A dilute Ga impurity in Zr (zirconium) in P6$_{3}$/mmc was studied in ML-DFT-r2SCAN, where its solution energy relative to the elemental solute equals -0.88 eV.